A fitted model's guesses for possibly hypothetical materials (not first-principles results)

AgLiSO4 (space group R3, No. 146); ML-r2SCAN meta-GGA; effective mass of a hole (m*h) 7.1 mₑ
1L-GeS in contact with NiSi2(110); ML-r2SCAN+rVV10; ideal work of separation (unrelaxed) 0.62 J m-2